A fitted model's guesses for possibly hypothetical materials (not simulated directly).

At the ML-DD-RSH-CAM level, Te on Be's site in BeCdTe2 in Pmn21 (remark: further charges may be stable) shows an E(0/+) - E_VBM of 0.38 eV.

According to ML-r2SCAN with HSE06 band edges, interstitial O in Na4SnO4 in P-1 (remark: further charges may be stable) has an E(0/+) - E_VBM of 0.97 eV.

According to ML-r2SCAN with HSE06 band edges, S at the F position in monoclinic silver scandium fluoride (Ag₃ScF₆) in P2₁/c, monoclinic (remark: further charges may be stable) has an E(0/+) - E_VBM of 1.28 eV.

According to ML-HSE06, F at the Te position in trigonal sodium cadmium telluride (Na₁₄Cd₂Te₉) in P3̄, trigonal (remark: further charges may be stable) has an E(0/+) - E_VBM of 1.81 eV.